# Predictions of a model fitted to DFT for possibly hypothetical materials (not first-principles results)

CsLaS2 (R-3m) | ML-r2SCAN+rVV10 and r2SCAN | intensity of the strongest IR band 1294 km/mol
rhombohedral Co₂O₆Zn₃ (R3̄c) | ML-r2SCAN+U | magnetic polarization J 0.004 T
orthorhombic B₁₈Mn₆RuTa (Pnma) | ML-r2SCAN | C44 223.5 GPa
SiGe(100) covered by RhSn | ML-r2SCAN with HSE06 band edges (remark: this method failed a lab check) | Schottky barrier height for holes 0.24 eV